Learned estimates of DFT results for materials that may not exist.

[ML-r2SCAN+rVV10] CaIn5Bi2 (Pbam, #55): E_form = -0.2 eV/atom